## Ta2WFe (Fm-3m), (100) surface
ML-RPBE results
N adsorption energy (RPBE): -2.23 eV

## Ag14Al3B3Pt8 (C2/m), (132) surface plane
ML-r2SCAN results
adsorption energy of NH3 calculated with the r²SCAN functional: -1.07 eV

## Ba2In2Mg (C2/m), (20-1) surface plane
an ML model of the study of adsorption in HSE06+D4 (starting from r2SCAN's structures) results
adsorption energy ΔE_H calculated with HSE06+D4: -0.35 eV

## CsNi5Ge3 (P4/mmm), (110) surface
ML-r2SCAN results
meta-GGA (r2SCAN) adsorption energy for *C: 2.50 eV

## Ca5Rh2Sb (I4/mcm), (105) surface
ML-r2SCAN results
adsorption energy of OOH calculated with the r²SCAN functional: 1.05 eV

## AsGeZr (Pnma), (010) surface plane
ML-RPBE results
H adsorption energy (RPBE): -0.19 eV

## Ca3Ge3Ni2 (Cmcm), (010) surface plane
an ML model of the study of adsorption in HSE06+D4 (starting from r2SCAN+rVV10's structures) results
adsorption energy ΔE_H calculated with HSE06+D4: -0.38 eV

## Ba2NiO6Ti (R3m), (11-26) surface plane
an ML model of the study of adsorption in HSE06 (starting from r2SCAN's structures) results
energy of hydrogen adsorption with the Heyd–Scuseria–Ernzerhof (HSE06) functional: -2.58 eV

## Cs2MgSe4Si (I-42m), (001) surface plane
an ML model of the study of adsorption in HSE06+D4 (starting from r2SCAN+rVV10's structures) results
adsorption energy ΔE_O calculated with HSE06+D4: 1.78 eV

## ScZr3Rh12 (P4/mmm), (111) surface
ML-r2SCAN results
adsorption energy of CO calculated with the r²SCAN functional: -2.61 eV

## Au2RuSr3 (P4/mmm), (001) surface plane
ML-r2SCAN results
adsorption energy of OH calculated with the r²SCAN functional: -1.71 eV

## C10CaThY6 (Pm), (001) surface plane
ML-RPBE results
H adsorption energy (RPBE): -0.67 eV

## Sr2Ir2Al3 (C2/m), (31-1) surface
an ML model of the study of adsorption in HSE06 (starting from r2SCAN's structures) results
energy of hydrogen adsorption with the Heyd–Scuseria–Ernzerhof (HSE06) functional: -0.72 eV

## CuSn (Pm-3m), (110) surface plane
ML-r2SCAN results
meta-GGA (r2SCAN) adsorption energy for *F: -0.36 eV

## MgGe2Sn (Fm-3m), (111) surface
ML-RPBE results
ΔE_CO* (RPBE): -0.20 eV

## Co2Fe9 (C2/m), (20-1) surface plane
an ML model of the study of adsorption in HSE06 (starting from r2SCAN's structures) results
energy of fluorine adsorption with the Heyd–Scuseria–Ernzerhof (HSE06) functional: -1.18 eV

## GeIrV (P4/nmm), (111) surface plane
an ML model of the study of adsorption in HSE06 (starting from r2SCAN's structures) results
energy of adsorption of CO from the Heyd–Scuseria–Ernzerhof (HSE06) functional: -1.98 eV

## Cs6KSi6As9 (R32), (12-32) surface
an ML model of the study of adsorption in HSE06 (starting from r2SCAN's structures) results
energy of chlorine adsorption with the Heyd–Scuseria–Ernzerhof (HSE06) functional: -1.31 eV

## Ni2Sc3Si5 (Pma2), (013) surface plane
ML-BEEF-vdW, on RPBE's structures results
OH adsorption energy (BEEF-vdW): -1.46 eV

## Co6Fe5Ge (Immm), (001) surface plane
ML-r2SCAN results
meta-GGA (r2SCAN) adsorption energy for *O: -0.77 eV

## Au10Ba15Pt4Zn6 (P4/mmm), (110) surface plane
ML-r2SCAN results
meta-GGA (r2SCAN) adsorption energy for *O: -1.51 eV

## O4RuW (P2_1/c), (211) surface plane
ML-RPBE results
N adsorption energy (RPBE): 0.19 eV

## B4Co5Sm2 (Fmmm), (111) surface plane
ML-r2SCAN results
meta-GGA (r2SCAN) adsorption energy for *F: -2.50 eV

## NbNi14Rh (Pmmm), (011) surface
an ML model of the study of adsorption in HSE06 (starting from r2SCAN's structures) results
energy of hydrogen adsorption with the Heyd–Scuseria–Ernzerhof (HSE06) functional: -0.83 eV

## C3Sb2ZnZr6 (Cmcm), (001) surface plane
an ML model of the study of adsorption in HSE06 (starting from r2SCAN+rVV10's structures) results
energy of adsorption of CO from the Heyd–Scuseria–Ernzerhof (HSE06) functional: -2.43 eV

## ZnCoO3 (Cmcm), (100) surface
an ML model of the study of adsorption in HSE06 (starting from r2SCAN+rVV10's structures) results
energy of adsorption of CO from the Heyd–Scuseria–Ernzerhof (HSE06) functional: -0.91 eV

## Au3Cu7Sn8 (Cmmm), (331) surface plane
ML-r2SCAN results
meta-GGA (r2SCAN) adsorption energy for *F: -0.66 eV

## manganese monoboride (Fm-3m), (110) surface plane
an ML model of the study of adsorption in HSE06+D4 (starting from r2SCAN's structures) results
HSE06-D4 adsorption energy of CO: -1.78 eV

## AlCo2Li (I4/mmm), (116) surface plane
an ML model of the study of adsorption in HSE06 (starting from r2SCAN's structures) results
energy of chlorine adsorption with the Heyd–Scuseria–Ernzerhof (HSE06) functional: -1.96 eV

## CuNi4U (F-43m), (111) surface plane
an ML model of the study of adsorption in HSE06+D4 (starting from r2SCAN's structures) results
adsorption energy ΔE_O calculated with HSE06+D4: -1.40 eV

## dibarium silicide (Fm-3m), (111) surface plane
ML-r2SCAN results
adsorption energy of CO calculated with the r²SCAN functional: -1.25 eV

## AuOsSc2 (Fm-3m), (211) surface plane
ML-r2SCAN results
meta-GGA (r2SCAN) adsorption energy for *S: -3.22 eV